Estimated by a model fitted to DFT

ML-HSE06 hybrid DFT run on wurtzite zinc(II) oxide, P(O)-Sc(Zn) pair (remark: shallow levels aren't counted) finished: (0/+) donor level above the valence band = 0.93 eV
ML-predicted HSE06 hybrid DFT run on α-quartz SiO2 [P3221], Li on Si's site next to interstitial Be (remark: shallow levels aren't counted) finished: (3-/-) transition level above the valence band = 6.79 eV
surrogate HSE06 hybrid DFT run on diamond cubic silicon, Ga(Si)-Mg(Si) pair finished: association energy (isolated defects minus complex) for p-type limit, EF = Ev = 1.34 eV
ML-predicted HSE06 hybrid DFT run on rutile GeO2 [P42/mnm], B on Ge's site next to Sr on Ge's site finished: association energy (isolated defects minus complex) for neutral pair from neutral constituents = 1.87 eV
ML-HSE06 hybrid DFT run on wurtzite gallium(III) nitride, Mn(Ga)-Ti(Ga) pair finished: association energy (isolated defects minus complex) for (Mn(Ga)-Ti(Ga))^•• from Mn(Ga)^• + Ti(Ga)^• = -0.28 eV
ML-estimated HSE06 hybrid DFT run on CuAu-type InGaAs2, Re(In)-Si(In) pair, ordered alloy (remark: shallow levels aren't counted) finished: (+/2+) double donor level above the valence band = 0.32 eV
surrogate HSE06 hybrid DFT run on 4H-silicon carbide, H(Si)-N(C) pair (remark: shallow levels aren't counted) finished: (2-/-) double acceptor level above the valence band = 2.01 eV
ML-predicted HSE06 hybrid DFT run on zinc-blende SiGe [F-43m], Bi(Si)-Cr(i) pair, ordered alloy finished: association energy (isolated defects minus complex) for (Bi(Si)-Cr(i))′ from Bi(Si)′ + Cr(i)^× = 0.5 eV
ML-estimated HSE06 hybrid DFT run on rhombohedral LaAlO3 [R-3c], Zn on Al's site next to Zn on La's site (remark: shallow levels aren't counted) finished: (0/+) donor level above the valence band = 0.45 eV
ML-predicted HSE06 hybrid DFT run on monoclinic ZrO2 [P21/c], Se on O's site next to Si on Zr's site finished: association energy (isolated defects minus complex) for (Se(O)-Si(Zr))^•••••• from Se(O)^•••• + Si(Zr)^• + h⁺ = 1.76 eV
ML-estimated r2SCAN meta-GGA run on ZnTe (zinc telluride) [F-43m], Mn hopping between interstitial positions, zinc-blende, neutral charge state finished: migration barrier = 0.32 eV
ML-estimated HSE06 hybrid DFT run on zinc-blende InP [F-43m], Mo on In's site next to P on In's site finished: association energy (isolated defects minus complex) for (Mo(In)-P(In))^•• from Mo(In)^• + P(In)^• = 0.25 eV